A fitted model's guesses for materials that may not exist (not calculations).

Calculations on rhombohedral GdTi6Sn4(0001) surface in R-3m, rhombohedral with ML-r2SCAN yield a specific surface energy of 1.34 J/m2. With ML-r2SCAN, we obtain for Cu2MgVSe3S in Cm a direction-averaged phonon thermal conductivity of the isotopically pure crystal at room temperature from the Boltzmann transport equation with r2SCAN of 4.2 W/(m·K).